Estimated by a model fitted to DFT

Fm-3m ZrB12(100) with a Pnma Pd3B(001) overlayer was studied in ML-predicted r2SCAN+rVV10, where its work of separation equals 3.27 J/m².